Surrogate-model predictions

wurtzite AlN, Al on N's site next to interstitial Na by estimated HSE06 -> defect-pair binding energy for Al_N(-2) + Na_i(+1) → Al_N–Na_i(-1) 1.8 eV
monoclinic HfO2, nearest-neighbor pair of interstitial O and an extra, interstitial Mn atom by estimated HSE06 (remark: shallow levels aren't counted) -> ε(-1/-2) referenced to the valence band edge 4.1 eV
diamond, Ge on C's site next to interstitial K by ML-HSE06 -> binding energy (positive if they attract) (between neutral defects) -0.18 eV
alpha-quartz SiO2 (P3221), Fe-on-Si substitution in the first coordination shell of an extra F atom between lattice sites by ML-HSE06 -> fixed-charge binding energy for Fe_Si(+1) + F_i(0) → Fe_Si–F_i(+1) 0.92 eV
4H-SiC, nearest-neighbour configuration of an extra N atom between lattice sites and substitutional Al on the Si site by surrogate HSE06 -> complex binding energy for total charge -1 0.29 eV
bixbyite In2O3 (Ia-3), nearest-neighbour pair of an extra O atom between lattice sites and the Ag-on-In substitution by estimated HSE06 (remark: shallow levels aren't counted) -> -1/-2 transition level relative to the CBM (downward) 0.49 eV
zincite (ZnO), nearest-neighbour configuration of one K atom in an interstitial position and the Sn-on-Zn substitution by ML-HSE06 -> binding energy (positive if they attract) (Sn_Zn(+2) + K_i(+1) → Sn_Zn–K_i(+3)) -0.93 eV
C-type Sc2O3, complex of a carbon atom occupying an oxygen site and an yttrium atom occupying a scandium site by ML-predicted HSE06 -> neutral binding energy 0.24 eV
Ge-I, one Co atom in an interstitial position paired with the P-on-Ge substitution at nearest-neighbour distance by ML-HSE06 -> complex binding energy with E_F at the valence band's top -0.37 eV
cuprite Cu2O, 1NN complex of N on the O sublattice with F occupying one O site by ML-predicted HSE06 -> binding energy of the pair in charge state -2 -0.38 eV
ZB GaAs, Ga monovacancy directly beside P substituting for Ga by surrogate HSE06 (remark: shallow levels aren't counted) -> energy of the 0/-1 transition below the conduction band bottom 1.07 eV
hexagonal La2O3, interstitial Na and substitutional O on the La site on neighbouring sites by estimated HSE06 (remark: shallow levels aren't counted) -> +3/+2 transition level relative to the CBM (downward) 4.54 eV